Surrogate-model predictions

| Crystal | Theory | Remark | Ideal work of separation [J m⁻²] |
|---|---|---|---|
| Mg(101̄1)/BaMoO₃(111) interface | ML-estimated r²SCAN+rVV10 | - | 1.6 |
| NiSi₂(110)/ZrSi₂(021) interface | ML-estimated r²SCAN+rVV10 | - | 2.1 |
| fluorite-structured PbF₂(110)/Pd(001) interface | ML-estimated r²SCAN+rVV10 | this method failed a lab check: a work of adhesion's change between two substrates | 0.8 |
| P-3m1 PdTe2(0001) on Fm-3m ZrB12(111) | ML-estimated r²SCAN+rVV10 | - | 1.5 |
| In(101)/BaAg₅(0001) interface | ML-estimated r²SCAN+rVV10 | - | 1.6 |
| P6/mmm YbSi2(11-21) on Fm-3m Ag(110) | ML-estimated r²SCAN+rVV10 | - | 1.8 |
| GeO₂(0001) (quartz type)/CuAu(101) interface | ML-estimated r²SCAN+rVV10 | this method failed a lab check: a work of adhesion's change between two substrates | 0.5 |
| R-3m PtCoO2(01-12) on P4/nmm AgLaOS(001) | ML-estimated r²SCAN+rVV10 | this method failed a lab check: work of separation | 1.1 |
| P63/mmc Os(10-10) on Fd-3m YRh2(100) | ML-estimated r²SCAN+rVV10 | - | 4.2 |
| Ti-terminated 211 MAX-structured Ti₂SnC(0001)/Al(111) interface | ML-estimated r²SCAN+rVV10 | this method has passed no lab check, and failed one on pairs that react | 3.7 |
| Pd₂B(110)/VTc(110) interface | ML-estimated r²SCAN+rVV10 | - | 3.7 |
| AuSn(0001)/TiN(100) interface | ML-estimated r²SCAN+rVV10 | - | 1.3 |
| Nb₅Ge₃(110)/TiRe(110) interface | ML-estimated r²SCAN+rVV10 | - | 4.8 |
| ScRh₃(100)/Tm₂O₂S(0001) interface | ML-estimated r²SCAN+rVV10 | this method failed a lab check: work of separation | 2.2 |
| P4/mmm CoPt(101) on I4/mcm W5Si3(110) | ML-estimated r²SCAN+rVV10 | - | 4.2 |
| TmIn₃(111)/BaS(100) interface | ML-estimated r²SCAN+rVV10 | this method failed a lab check: work of separation | 0.6 |